compound & space group & theory & predicted band gap [eV] \\
\hline
Y2CuTa & P1 & ML-r²SCAN & 0.00 \\